Surrogate-model predictions

Compound  Method  Remark  Result
fluorite-type NiSi2 (111)/cubic K2SnCl6 (110) interface  surrogate r²SCAN+rVV10  this method failed a lab check: work of separation  ideal work of separation (W_sep) 0.3 J/m2
Rh(001) on LiCl(001) (rock salt structure)  surrogate r²SCAN+rVV10  this method failed a lab check: a work of adhesion's change between two substrates  separation work 0.6 J/m2
Ni (111)/Co2Si-structured Ni2Si (210) stack  surrogate r²SCAN+rVV10  this method has passed no lab check, and failed one on pairs that react  separation work 4.5 J/m2
cubic MgPd (110)/cubic LaTe (100) interface  surrogate r²SCAN+rVV10  -  ideal work of separation (W_sep) 1.5 J/m2
Os (0001)/molybdenum disilicide-structured MoSi2 (001) stack  surrogate r²SCAN+rVV10  this method has passed no lab check, and failed one on pairs that react  separation work 4.7 J/m2
I4/mmm TiH2(101) on Pm-3m NbIr3(110)  surrogate r²SCAN+rVV10  -  ideal work of separation (W_sep) 4.3 J/m2
cubic CdTe (110)/β-BeO2H2 (001) interface  surrogate r²SCAN+rVV10  -  ideal work of separation (W_sep) 0.4 J/m2
tetragonal Ta2Si (112)/cubic YZn (110) interface  surrogate r²SCAN+rVV10  -  ideal work of separation (W_sep) 3.2 J/m2
cubic Co2MnGa (100)/orthorhombic LaAsTe (101) interface  surrogate r²SCAN+rVV10  this method failed a lab check: work of separation  ideal work of separation (W_sep) 1.8 J/m2
tetragonal BaTe3 (001)/orthorhombic SiS2 (010) interface  surrogate r²SCAN+rVV10  -  ideal work of separation (W_sep) 0.2 J/m2
hexagonal MoC (11-20)/tetragonal SrNb4O6 (001) interface  surrogate r²SCAN+rVV10  -  ideal work of separation (W_sep) 1.8 J/m2
I41/amd Mo2N(001) on F-43m AlSb(100)  surrogate r²SCAN+rVV10  this method failed a lab check: work of separation  ideal work of separation (W_sep) 2.2 J/m2
bct Pa (110)/cubic SiC2N4 (111) interface  surrogate r²SCAN+rVV10  this method failed a lab check: work of separation  ideal work of separation (W_sep) 2 J/m2
tetragonal MgF2 (101)/tetragonal AgGaSe2 (101) interface  surrogate r²SCAN+rVV10  -  ideal work of separation (W_sep) 0.3 J/m2
pyrite-type PdSb2 (110)/tetragonal Ca4As2O (001) interface  surrogate r²SCAN+rVV10  this method failed a lab check: work of separation  ideal work of separation (W_sep) 1.1 J/m2
orthorhombic V3B4 (001)/rhombohedral Sb2Te2Se (0001) interface  surrogate r²SCAN+rVV10  this method failed a lab check: work of separation  ideal work of separation (W_sep) 1.9 J/m2
tetragonal Ba2Nb5O9 (001)/face-centered cubic Ni (110) interface  surrogate r²SCAN+rVV10  -  ideal work of separation (W_sep) 2 J/m2
monoclinic Ba2ZnO3 (010)/β-PbF2 (110) interface  surrogate r²SCAN+rVV10  -  ideal work of separation (W_sep) 0.6 J/m2
tetragonal W2B (101)/trigonal CaMg2Sb2 (10-11) interface  surrogate r²SCAN+rVV10  this method failed a lab check: work of separation  ideal work of separation (W_sep) 2.1 J/m2
P63/mcm Zr5Si3(0001) on P63/mmc Nb2GaC(0001)  surrogate r²SCAN+rVV10  -  ideal work of separation (W_sep) 4.4 J/m2
hexagonal Ni3N (0001)/hexagonal Zn (10-10) interface  surrogate r²SCAN+rVV10  -  ideal work of separation (W_sep) 3.8 J/m2
P63/mmc Ti3Al(0001) on Cmcm SnSe(010)  surrogate r²SCAN+rVV10  this method failed a lab check: work of separation  ideal work of separation (W_sep) 2.2 J/m2
orthorhombic V2C (110)/α-W (110) interface  surrogate r²SCAN+rVV10  -  ideal work of separation (W_sep) 5.2 J/m2
bcc Mo (111)/cubic NbC (100) interface  surrogate r²SCAN+rVV10  -  ideal work of separation (W_sep) 3.1 J/m2
rhombohedral ZnTiO3 (0001)/rhombohedral InF3 (0001) interface  surrogate r²SCAN+rVV10  -  ideal work of separation (W_sep) 1 J/m2
Ca (001)/Mo-terminated CuAl2-structured Mo2B (001) stack  surrogate r²SCAN+rVV10  this method has passed no lab check, and failed one on pairs that react  separation work 2.3 J/m2
monoclinic NbAs2 (20-1)/PbFCl-type CaHBr (001) interface  surrogate r²SCAN+rVV10  this method failed a lab check: work of separation  ideal work of separation (W_sep) 0.2 J/m2
orthorhombic YGe3 (001)/bcc Nb (110) interface  surrogate r²SCAN+rVV10  -  ideal work of separation (W_sep) 3.1 J/m2
trigonal Sb2Te (0001)/face-centered cubic Ni (100) interface  surrogate r²SCAN+rVV10  -  ideal work of separation (W_sep) 2 J/m2
cubic ZrRu (100)/TiSi2 (010) (Fddd) interface  surrogate r²SCAN+rVV10  -  ideal work of separation (W_sep) 4.5 J/m2
orthorhombic Ag3Sn (001)/D8m V5Si3 (100) interface  surrogate r²SCAN+rVV10  -  ideal work of separation (W_sep) 2.7 J/m2
cubic PtSn2 (111)/L12 ThRh3 (110) interface  surrogate r²SCAN+rVV10  -  ideal work of separation (W_sep) 3.2 J/m2